Q: What does ML-r²SCAN+rVV10 give for MgMn3Al2Zn2Te9 in No. 2?
A: The estimated VBM–CBM gap is 1.73 eV.

Task: estimate the ML-r²SCAN result for CrRh6Ga in P4/mmm.
Answer: Drude plasma energy ħΩ_p 4.53 eV

Task: estimate the ML-r²SCAN result for SrMg2Ni in No. 63.
Answer: intrinsic resistivity at 300 K 20.7 micro-ohm cm

Q: What does ML-r²SCAN give for Zr3La3CoAs2 in No. 189?
A: The formation enthalpy is -0.71 eV atom⁻¹.

Q: What does ML-r²SCAN give for Nb2TiN2 in No. 12?
A: The intrinsic resistivity at 300 K is 36.9 micro-ohm cm.

Task: estimate the ML-r²SCAN result for CaLaYAg in No. 1.
Answer: compression modulus 33.6 GPa

Q: What does ML-r²SCAN give for PbSnSe2 in P21/c?
A: The hole effective mass is 0.39 m_e.

Task: estimate the ML-r²SCAN+U result for CoPtTaO6 in No. 102 (remark: without LO-TO splitting).
Answer: ω_max(Γ) 831 cm⁻¹

Task: estimate the ML-r²SCAN+rVV10 result for LuAgTe2 in No. 164 (temperature: 300).
Answer: average lattice thermal conductivity κL at 300 K without isotope scattering (Boltzmann transport equation, r2SCAN) 0.85 W m-1 K-1

Q: What does ML-r²SCAN give for Se in hcp Co at 600 K?
A: The Gibbs free energy of grain boundary segregation is -0.71 eV.

Task: estimate the ML-HSE result for amorphous Si66Ta24Ti10 oxynitride with 30% N (remark: a learned potential made the glass).
Answer: estimated band gap including tail states 3.20 eV

Task: estimate the ML-HSE result for Y2MnSbO7 in No. 12.
Answer: electronic dielectric constant 4.25